Learned estimates of DFT results for real and hypothetical materials (not calculations):

ML-r2SCAN predicts that neutral V_Te in KSiTe (R-3m) (under tellurium-rich conditions) has a formation energy of 1.99 eV.